ML estimates for known or invented materials (not first-principles results).

Task: estimate the ML-r2SCAN result for Al₂As₂Ca₂O₉ (Pbam, no. 55) (at a temperature of 300 K).
Answer: isochoric heat capacity 2.34 MJ/(m³ K)

Q: What does ML-r2SCAN give for TiNbAu (P-3m1)?
A: The states at Fermi level is 0.77 per eV per atom.